Estimates, from a fitted model

For each compound: ML-estimated Debye temperature [K]; ML-estimated thermal conductivity λ [W/(cm K)]; ML-estimated formation enthalpy [eV/atom]
BiRh3S6 321 0.0281 -0.50
Hf6Ir6Sc 254 0.222 -0.98
CeP2Ru2 353 0.099 -1.08
GdLaRh 157 0.052 -0.60
Co1.8Te0.15Sn0.85 317 0.068 -0.07
Y4Co7Sb6 316 0.085 -0.64
Cu4LuS 267 0.282 -0.51
AlBLi 678 0.375 -0.16
Al0.86Co1.14 536 0.216 -0.41
Cs5Te23Ti21 189 0.0118 -0.92
Al2CaNiO5 627 0.0488 -2.94
Nb1.53Mn0.47 342 0.276 -0.05
Rb2NaSc2Al2F15 431 0.0217 -3.85
AsCCo2Y 391 0.096 -0.56
Al0.64Fe0.946Si0.4016Ge0.0124 624 0.106 -0.37
CoNZr 545 0.116 -1.20
As8Cd7SnSr3 234 0.0135 -0.58
Ce2Ge5Pt3 259 0.0342 -0.88
CaC1.085N0.785As1.9Sb0.1 258 0.0241 -0.24
Nb2Se9 175 0.0173 -0.53
Mn3Mo 421 0.104 -0.04
B4CdGdIr4Sm2 293 0.097 -0.70
SrCu2As1.77Sb0.23 235 0.125 -0.59
GeNZn3 285 0.114 0.04